Rough figures, taken from calculations and perturbed at random.

The predicted transfer energy from bulk Ge to bulk Si<sub>0.5</sub>Ge<sub>0.5</sub> for Se substituting for Ge or Si at the interface between Si<sub>0.5</sub>Ge<sub>0.5</sub> and the Ge(001) substrate (1.55×10¹⁴ cm⁻²) (remark: the alloy is an ordered stand-in), using approximate r2SCAN, is about -0.3 eV.
For reference, the approximate r2SCAN transfer energy from bulk Si to bulk Si<sub>0.5</sub>Ge<sub>0.5</sub> for carbon occupying Ge or Si lattice sites at the interface of Si<sub>0.5</sub>Ge<sub>0.5</sub> on (110)-oriented silicon (1.19×10¹⁴ cm⁻²) (remark: the alloy is an ordered stand-in) is 0.13 eV.
If you need the energy change on moving the impurity from the interior of InP to the interior of In<sub>0.5</sub>Ga<sub>0.5</sub>As for Al_Ga or Al_In at the In<sub>0.5</sub>Ga<sub>0.5</sub>As/InP(001) interface (1.43×10¹⁴ cm⁻²), approximate r2SCAN gives about 0.15 eV.
What does approximate r2SCAN give for the solute energy difference (germanium interior minus silicon interior) of Zn in place of Ge or Si at the interface of Ge on Si(110) (1.59×10¹⁴ per cm²)? -0.90 eV.
System: interfacial Na_i in Si<sub>0.5</sub>Ge<sub>0.5</sub>/Si(110) (1.19×10¹⁴ cm⁻²) (remark: the alloy is an ordered stand-in); functional: approximate r2SCAN; transfer energy from bulk Si to bulk Si<sub>0.5</sub>Ge<sub>0.5</sub>: -0.2 eV.
Method: approximate HSE06; property: solute energy difference (germanium interior minus silicon interior); structure: antimony substituted for germanium or silicon at the interface of Ge grown on Si(111) (1.95×10¹⁴ cm⁻²); value: 0.21 eV.
The energy change on moving the impurity from the interior of In<sub>0.5</sub>Ga<sub>0.5</sub>As to the interior of In<sub>0.5</sub>Al<sub>0.5</sub>As that approximate r2SCAN assigns to Mg in place of Al, Ga or In at the interface of In0.5Al0.5As on In0.5Ga0.5As(001) (1.44×10¹⁴ per cm²) is 0.07 eV.
The approximate r2SCAN value of the energy change on moving the impurity from the interior of In<sub>0.5</sub>Ga<sub>0.5</sub>P to the interior of In<sub>0.5</sub>Al<sub>0.5</sub>P for Ge replacing Al, Ga or In at the interface of In<sub>0.5</sub>Al<sub>0.5</sub>P grown on (001) In<sub>0.5</sub>Ga<sub>0.5</sub>P (1.55×10¹⁴ cm⁻²) is about 0.04 eV.
